# A fitted model's guesses for possibly hypothetical materials (not calculations)

ML-r²SCAN run on Ta4SiC2 (P63/mmc) finished: bare plasma frequency ωpl = 3.17 eV
ML-r²SCAN run on Sr6Al2Zn4Cu3Si2 (F-43m) finished: bare plasma frequency ωpl = 2.35 eV